Estimates for ideal, clean interfaces

estimated r2SCAN+rVV10 gives the tetragonal CuAu (101)/orthorhombic Ta5B6 (010) interface a work of interfacial separation of 3.73 J/m2.
estimated r2SCAN+rVV10 gives the monoclinic TiO (20-1)/orthorhombic YCuS2 (100) interface (remark: this method failed a lab check: work of separation) a work of interfacial separation of 1.09 J/m2.
estimated r2SCAN+rVV10 gives the cubic PdCu3 (100)/cubic TiIr3 (100) interface a work of interfacial separation of 5.21 J/m2.
estimated r2SCAN+rVV10 predicts that the trigonal IrGe4 (0001)/fcc Au (100) interface has a work of interfacial separation of 2.27 J/m2.